At the ML-r2SCAN+rVV10 with HSE06 band edges level, monolayer α-In2Se3 (octahedral In down) on NiTe2 (remark: this method failed a lab check) shows an electron injection barrier of -0.3 eV.
At the ML-r2SCAN+rVV10 with HSE06 band edges level, Ag(110)/WSSe monolayer (S side down) (remark: this method failed a lab check) shows an electron injection barrier of 0.3 eV.